According to ML-r²SCAN, RbCrP2S7 [C2] (at 300 K) has a CV per unit volume of 1.43 MJ/(m³ K). At the ML-r²SCAN level, La₂CuGe [Amm2] shows a position of the reflectivity dip of 590 nm. According to ML-r²SCAN, Sn4ScTa3O13 [P-6c2] has an effective mass of electrons in the (001) plane of 1.51 m_e. At the ML-r2SCAN+rVV10 level, NiGa₂Te₄ [P3̄m1] shows a saturation magnetic polarisation Js of 0.005 T. At the ML-r²SCAN level, orthorhombic PrScO₃ shows a zero-point energy of 60.2 meV atom⁻¹. According to ML-r2SCAN with HSE06 band edges, Pd₂Ga on a Si(100) substrate (remark: this method failed a lab check) has a p-type Schottky barrier height of 0.51 eV. At the ML-r²SCAN level, ScAgSn2 [P4/nmm] shows an ε2^inter(3 eV) of 14.3. At the ML-r2SCAN+rVV10 level, Rb3TlI4 [I4/mmm] shows a predicted smallest same-k valence-to-conduction gap with SOC of 2.92 eV. At the ML-r2SCAN + SOC level, Ba₃CeZr₂O₉ [P3̄m1] shows a spin-splitting parameter α of the conduction band of 0.0000 eV Å. At the ML-r2SCAN shifted to the HSE06 gap level, CsK6RbCr4O16 [P2] shows an optical birefringence at 589 nm of 0.0172. At the ML-r2SCAN+U shifted to the HSE06 gap level, Mn₂NiMoO₆ [P1] shows a direct optical absorption coefficient α at λ = 589 nm of 7.4 per μm. According to ML-r²SCAN, Ta2V13InSn2 [P-6m2] has a ρ0λ product of 28.9 ×10⁻¹⁶ Ω m².